Compound & Space group & System & Functional & Remark & Result \\
\hline
Nb(110) in contact with SrMoO4(112) (scheelite type) & - & - & ML-r2SCAN+rVV10 & this method failed a lab check & interface separation energy 1.7 J/m2 \\
SrAl2S4 (strontium thioaluminate) & I-4, tetragonal & - & ML-HSE06+D3 & - & estimated band gap 4.8 eV \\
Ga3AgSiSe7 & P63, hexagonal & Na(Ag) center, under the most favorable growth conditions for the defect & ML-r2SCAN+rVV10 with HSE06 band edges & further charges may be stable & midgap formation energy 0.4 eV \\
Tb5AsTe4 & R-3m & - & ML-r2SCAN+rVV10 & - & rigidity modulus 36 GPa \\
Ba5W2O9 & P321 & - & ML-r²SCAN & - & electron effective mass 2.2 m_0 \\
Fm-3m SrF2(110)/F-43m CuI(110) heterojunction, coincidence cell 2 & - & - & ML-r2SCAN+rVV10 with HSE06 band edges & - & valence band offset Ev(SrF2) − Ev(CuI) -4.5 eV \\
BiRhWO6 & P-31c, trigonal & (0001) facet & ML-r²SCAN & - & valence band maximum below the vacuum level 4.4 eV \\
a-Al2O3–YBa interface & - & - & ML-r²SCAN & a learned potential made the glass; this method failed a lab check & eWF 3.3 eV \\